{"formula": "amorphous Ge45Ga5S31Se19", "xc": "ML-HSE06", "remark": "a learned potential made the glass", "estimated energy gap excluding band tails [eV]": 1.99}